{"formula": "amorphous Co42Mg41B17", "xc": "ML-r²SCAN", "remark": "a learned potential made the glass", "mass density (ρ) [g/cm^3]": 4.39}
{"formula": "amorphous Ga12Ge13As20Te55", "xc": "an ML model of a learned potential", "mass density (ρ) [g/cm^3]": 5.20}
{"formula": "Re2TcCl3F9 (001) surface", "sg": "P4/mcc", "case": "from the bulk band edges", "xc": "ML-HSE06", "ionization energy [eV]": 7.78}
{"formula": "silicon magnesium oxynitride glass (Si0.6Mg0.4O0.64N0.64)", "xc": "ML-r2SCAN+rVV10", "remark": "a learned potential made the glass", "mass density (ρ) [g/cm^3]": 2.87}
{"formula": "Sr3MgIrO6", "sg": "R-3c", "case": "single Mg ↔ Sr site swap, charge: 0", "xc": "ML-r²SCAN", "antisite pair formation energy (nearby sites) [eV]": 2.18}
{"formula": "La3W on an amorphous HfO2 substrate", "xc": "ML-r²SCAN", "remark": "a learned potential made the glass; this method failed a lab check", "effective work function [eV]": 3.28}
{"formula": "ZnNi3S4", "sg": "P-3m1", "xc": "ML-r2SCAN+rVV10", "formation enthalpy [eV atom⁻¹]": -0.50}
{"formula": "R-3 Zn2SiO4(11-20) on Fm-3m ZrO2(110)", "xc": "ML-r2SCAN+rVV10", "remark": "this method failed a lab check", "work of separation W_sep [J m-2]": 1.67}